Values estimated by a neural network for materials that may not exist (not first-principles results):

According to ML-HSE06, on the structure from r2SCANh, orthorhombic barium zirconium sulfide Ba₃Zr₂S₇ [No. 65] has a HSE06 electronic dielectric constant of 6.8. According to ML-r2SCAN+rVV10 and PBEsol+U, monoclinic scandium telluride Sc₂Te₉ [No. 15] has an ε∞ of 22. According to ML-HSE06, monoclinic BaSnSiS₄ [No. 11] has an ε∞ of 5.5. According to ML-r2SCAN and HSE06, monoclinic strontium indium rhenium oxide Sr₂InReO₆ [No. 14] has an ε∞ of 4.8. According to ML-HSE06, BaBiO(PO4) [P-1] has an ε∞ of 3.3. According to ML-r2SCAN, rhombohedral cadmium beryllium telluride Cd₄BeTe₅ [No. 160] has an ε∞ (r2SCAN) of 7.4. According to ML-r2SCAN0, CsYHf2O6 [C2/m] has an ε∞ of 3.0. At the ML-HSE06 level, triclinic Ba₆La₂Al₃IrO₁₅ [No. 2] shows an ε∞ of 3.8. According to ML-r2SCAN, Mg6Sn5P12 [I-43m] has an ε∞ (r2SCAN) of 9. According to ML-r2SCAN+U, orthorhombic magnesium zirconium oxide Mg₃ZrO₅ [No. 29] has an ε∞ of 3.6. According to ML-r2SCAN and HSE06, tetragonal NdOI [No. 129] has an ε∞ of 4.4. At the ML-r2SCAN+U and HSE06 level, cubic zinc iron oxide (ZnFe₂O₄) [No. 227] shows an ε∞ of 4.8.